Surrogate-model predictions

monoclinic HfO2 in P21/c, Na in place of one Hf atom beside N in place of one O atom | surrogate HSE06 | binding energy of the +2 complex: 3.55 eV